ML estimates for possibly hypothetical materials (not simulated directly):

Task: estimate the ML-DFT-r2SCAN result for a dilute Si solute in Ag.
Answer: enthalpy of dissolution of the solute from its elemental form 0.88 eV

Q: What does ML-DFT-r2SCAN give for AlSr2SbO5 (Pbcm, no. 57)?
A: The high-frequency relative permittivity is 3.54.

Task: estimate the ML-r2SCAN+rVV10 result for sodium (100)/potassium sulfide (110) (remark: this method failed a lab check).
Answer: work of separation 0.29 J m-2

Task: estimate the ML-DFT-r2SCAN result for amorphous Si0.7Sc0.3O1.323N0.352 (remark: a learned potential made the glass).
Answer: predicted electronic gap counting tail states 3.36 eV

Task: estimate the ML-DFT-r2SCAN result for amorphous Y78Nb22 (remark: a learned potential made the glass).
Answer: mass density 5.07 g/cc

Task: estimate the ML-r2SCAN+rVV10 result for the CsSCN(100) surface (Pnma, no. 62) (from the bulk band edges).
Answer: ionization potential (IP) 5.77 eV

Task: estimate the ML-DFT-r2SCAN result for Be3MgLi2B2O8 (P-1, no. 2).
Answer: bulk modulus 145 GPa

Q: What does ML-HSE06+SOC give for InAlAs (In fraction 0.5625)/InAlAs (In fraction 0.1875), coherently strained to (001)-oriented InP (remark: this method failed a lab check)?
A: The CBO (In0.1875Al0.8125As relative to In0.5625Al0.4375As) is 0.33 eV.

Task: estimate the ML-DFT-r2SCAN result for Sr2GeB2O6 (C2/m, no. 12).
Answer: electronic part of the relative permittivity at the r²SCAN level 3.48

Q: What does ML-DFT-r2SCAN give for Zn2Nb3 (I4/mmm, no. 139)?
A: The average linear thermal expansion coefficient at 300 K is 9.1 10⁻⁶/K.

Q: What does ML-r2SCAN+U give for CsFeP2O7 (P21/c) (at 300 K)?
A: The lattice thermal conductivity κ_l in the absence of isotopic disorder is 1.69 W/m·K.

Q: What does ML-DFT-r2SCAN give for AcScCu2O2I2 (P2/c)?
A: The m_h* is 1.77 m₀.

Q: What does ML-DFT-r2SCAN give for the V2Ta3Hf4B9(10-12) surface (P6/mmm, no. 191)?
A: The surface energy is 3.24 J m-2.

Q: What does ML-DFT-r2SCAN give for AlCuLa3 (Cmcm, no. 63)?
A: The bulk modulus is 40.6 GPa.

Q: What does ML-r2SCAN+rVV10 give for the CrGeS3(100) surface (P21/m, no. 11) (from the bulk band edges)?
A: The ionization potential (IP) is 5.57 eV.

Q: What does ML-DFT-r2SCAN give for LiTeO4 (Pca21, no. 29)?
A: The m_h* is 4.9 m₀.